Estimated by a model fitted to DFT

quartz-type GeO2, Ga_Ge-Ti_Ge pair | ML-predicted HSE06 | binding energy at E_F = the host's own trapped hole's level: 0.15 eV